Ga3Bi2 (Pnma)
functional: ML-r²SCAN
ε_2 at 0.5 eV excluding the intraband (Drude) term: 77

Ga1 Ge4 S3 Sr2 (No. 115)
functional: ML-r²SCAN
ε_2 at 0.5 eV excluding the intraband (Drude) term: 13

Zr3Sc6MnCuRh6 (P-3m1)
functional: ML-r²SCAN
ε_2 at 0.5 eV excluding the intraband (Drude) term: 81

Gd1 Ge2 Pd2 (No. 139)
functional: ML-r²SCAN
ε_2 at 0.5 eV excluding the intraband (Drude) term: 48

K2 O5 Ta2 (No. 6)
functional: ML-r²SCAN
ε_2 at 0.5 eV excluding the intraband (Drude) term: 4.1

ordered Ba0.5Ca0.5Sn3 (No. 166)
functional: ML-r²SCAN
ε_2 at 0.5 eV excluding the intraband (Drude) term: 98

Ag1 Ni1 Zr1 (No. 107)
functional: ML-r²SCAN
ε_2 at 0.5 eV excluding the intraband (Drude) term: 7

Mn1 Zn2 (No. 139)
functional: ML-r²SCAN
ε_2 at 0.5 eV excluding the intraband (Drude) term: 32

ordered YSe0.5S0.5 (No. 191)
functional: ML-r²SCAN
ε_2 at 0.5 eV excluding the intraband (Drude) term: 54

PdSb (palladium antimonide) (No. 63)
functional: ML-r²SCAN
ε_2 at 0.5 eV excluding the intraband (Drude) term: 61

Sc3PdC2 (P63/mmc)
functional: ML-r²SCAN
ε_2 at 0.5 eV excluding the intraband (Drude) term: 15

B1 Ga1 Ni4 (No. 71)
functional: ML-r²SCAN
ε_2 at 0.5 eV excluding the intraband (Drude) term: 84

Cd1 Mg2 Rh2 (No. 127)
functional: ML-r²SCAN
ε_2 at 0.5 eV excluding the intraband (Drude) term: 29

Ir1 Pd1 Pt1 Zn1 (No. 47)
functional: ML-r²SCAN
ε_2 at 0.5 eV excluding the intraband (Drude) term: 100

Nb10In3Bi3 (P-62m)
functional: ML-r²SCAN
ε_2 at 0.5 eV excluding the intraband (Drude) term: 63

Al2 Au4 Ga7 Ge1 Sn14 (No. 123)
functional: ML-r²SCAN
ε_2 at 0.5 eV excluding the intraband (Drude) term: 157

TiTa2W8 (C2/m)
functional: ML-r²SCAN
ε_2 at 0.5 eV excluding the intraband (Drude) term: 69

Ir5 La12 Te9 Y8 Zn6 (No. 166)
functional: ML-r2SCAN+rVV10
ε_2 at 0.5 eV excluding the intraband (Drude) term: 51

CuCoGa2Ge (P4/mmm)
functional: ML-r²SCAN
ε_2 at 0.5 eV excluding the intraband (Drude) term: 32

Ca3 Ga2 Ni6 Ru1 (No. 166)
functional: ML-r²SCAN
ε_2 at 0.5 eV excluding the intraband (Drude) term: 84

Y3CaRh8 (P3m1)
functional: ML-r²SCAN
ε_2 at 0.5 eV excluding the intraband (Drude) term: 77

Zr4AuGaTe2 (P-6m2)
functional: ML-r²SCAN
ε_2 at 0.5 eV excluding the intraband (Drude) term: 52

Ca2 Ge4 Hg3 Sn1 Y2 Zn7 (No. 5)
functional: ML-r²SCAN
ε_2 at 0.5 eV excluding the intraband (Drude) term: 31

Ga5 Sb1 Y1 (No. 123)
functional: ML-r²SCAN
ε_2 at 0.5 eV excluding the intraband (Drude) term: 123

Yb3Cu6Ca5 (Immm)
functional: ML-r²SCAN
ε_2 at 0.5 eV excluding the intraband (Drude) term: 99

Al1 In2 La1 Ni1 (No. 13)
functional: ML-r²SCAN
ε_2 at 0.5 eV excluding the intraband (Drude) term: 49

Ca4 Hf3 Ru1 (No. 47)
functional: ML-r²SCAN
ε_2 at 0.5 eV excluding the intraband (Drude) term: 51

Y8C5O3 (R-3m)
functional: ML-r²SCAN
ε_2 at 0.5 eV excluding the intraband (Drude) term: 12

Be2 In1 Sr1 (No. 225)
functional: ML-r²SCAN
ε_2 at 0.5 eV excluding the intraband (Drude) term: 23

Al1 Co3 Ge3 Y1 Zn1 (No. 156)
functional: ML-r²SCAN
ε_2 at 0.5 eV excluding the intraband (Drude) term: 44

BaAgIn2Sn (Imm2)
functional: ML-r²SCAN
ε_2 at 0.5 eV excluding the intraband (Drude) term: 40

Ga4 Ni2 Sr3 (No. 12)
functional: ML-r²SCAN
ε_2 at 0.5 eV excluding the intraband (Drude) term: 64